Values estimated by a neural network for materials that may not exist.

According to ML-r²SCAN+rVV10, V_S⁰ in IrS₂ (iridium disulphide) (space group Pbca) (S-rich growth conditions) has a change of net moment of 0.00 μB.
At the ML-r²SCAN level, V_O⁰ in Zn₂SiO₄ (zinc orthosilicate) (space group Pnma) (O-rich growth conditions) shows a change of net moment of 0.01 μB.
At the ML-r²SCAN level, V_O⁰ in SnSiO₃ (space group C2/c) (O-rich growth conditions) shows a change of net moment of 0.00 μB.
According to ML-r²SCAN+U+rVV10, V_W⁰ in WCoTeO₆ (space group P2₁2₁2) (W-rich growth conditions) has a change of net moment of 0.87 μB.
According to ML-r²SCAN, V_O⁰ in Ir₄Ra₇O₁₉ (space group P1̄) (O-rich growth conditions) has a change of net moment of 0.03 μB.
At the ML-r²SCAN+U level, v_Sr⁰ in V₄SrS₁₀ (space group Pmm2) (Sr-rich growth conditions) shows a change of net moment of -0.06 μB.
According to ML-r²SCAN, a neutral O vacancy in BaPt2O5 (space group Pnma) (O-rich) has a change of net moment of 0.01 μB.
At the ML-r²SCAN level, a neutral Ag vacancy in Zr4AgB3 (space group P63/mmc) (Ag-rich) shows a change of net moment of -0.01 μB.
At the ML-r²SCAN level, V_Zn⁰ in Zn₃Pb₃Te₂O₁₂ (space group Ia3̄d) (Zn-rich growth conditions) shows a change of net moment of 1.31 μB.
At the ML-r²SCAN+U level, V_Ba⁰ in Ba₂SeO₄ (space group P2₁/c) (Ba-rich growth conditions) shows a change of net moment of 1.33 μB.
At the ML-r²SCAN level, a neutral S vacancy in Sc3SrS3 (space group I4132) (S-rich) shows a change of net moment of 0.00 μB.
According to ML-r²SCAN+rVV10, a neutral Te vacancy in MgHgTe2 (space group Pmc21) (Te-rich) has a change of net moment of 0.00 μB.
According to ML-r²SCAN, V_P⁰ in Ga₃AlP₃N (space group C2/m) (P-rich growth conditions) has a change of net moment of 0.97 μB.
At the ML-r²SCAN level, V_O⁰ in AlGa₇Cu₈O₁₆ (space group C2/m) (O-rich growth conditions) shows a change of net moment of 0.00 μB.
According to ML-r²SCAN, V_O⁰ in CaBa₂Ge₂OS₆ (space group P4̄2₁m) (O-rich growth conditions) has a change of net moment of 0.00 μB.
According to ML-r²SCAN, a neutral Au vacancy in Au3O (space group P6322) (Au-rich) has a change of net moment of 0.00 μB.
At the ML-r²SCAN level, a neutral Al vacancy in Sr2Cu5Al5 (space group Cmmm) (Al-rich) shows a change of net moment of -0.01 μB.
According to ML-r²SCAN, V_O⁰ in LaSO₃ (space group P3̄1m) (O-rich growth conditions) has a change of net moment of 0.00 μB.
According to ML-r²SCAN, V_Zn⁰ in ZnPt₃Sr₂B₄ (space group P4̄m2) (Zn-rich growth conditions) has a change of net moment of -0.01 μB.
According to ML-r²SCAN, V_Cu⁰ in Cu₅Si₂ (space group Cmcm) (Cu-rich growth conditions) has a change of net moment of 0.00 μB.
According to ML-r²SCAN, V_Ti⁰ in PtMnTi₂ (space group I4mm) (Ti-rich growth conditions) has a change of net moment of 1.01 μB.
According to ML-r²SCAN+rVV10, V_I⁰ in AcIClF (space group R3m) (I-rich growth conditions) has a change of net moment of 1.03 μB.
According to ML-r²SCAN, V_Rh⁰ in In₅Rh₄ (space group P2₁/m) (Rh-rich growth conditions) has a change of net moment of 0.00 μB.
At the ML-r²SCAN level, V_As⁰ in Si₁₃As₉ (space group P2/m) (As-rich growth conditions) shows a change of net moment of 0.91 μB.
At the ML-r²SCAN level, V_Ta⁰ in Ta₆Te (space group C2/c) (Ta-rich growth conditions) shows a change of net moment of 0.00 μB.
At the ML-r²SCAN+rVV10 level, V_Sr⁰ in MgSr₂P₄ (space group Fdd2) (Sr-rich growth conditions) shows a change of net moment of 0.01 μB.
At the ML-r²SCAN+U level, V_Ca⁰ in MnCoCa₁₄O₁₆ (space group P4/mmm) (Ca-rich growth conditions) shows a change of net moment of 0.82 μB.
At the ML-r²SCAN level, v_Ta⁰ in VTa₂B₆ (space group P6/mmm) (Ta-rich growth conditions) shows a change of net moment of 0.00 μB.
According to ML-r²SCAN, V_Co⁰ in Al₃CoTa₂ (space group P4/mmm) (Co-rich growth conditions) has a change of net moment of 0.78 μB.
At the ML-r²SCAN level, a neutral Ni vacancy in ScNiP (space group Pnma) (Ni-rich) shows a change of net moment of 0.00 μB.
According to ML-r²SCAN, V_Al⁰ in PbScAl₂O (space group P4/mmm) (Al-rich growth conditions) has a change of net moment of 0.00 μB.
According to ML-r²SCAN+U, V_Ca⁰ in Ti₄Fe₃CaO₁₂ (space group Im3̄) (Ca-rich growth conditions) has a change of net moment of 2.13 μB.